Estimated by a model fitted to DFT

## F-43m BAs(111)A on R-3m MgAl2Se4(0001)
ML-predicted r2SCAN+rVV10 results
ideal work of separation (W_sep): 0.3 J/m²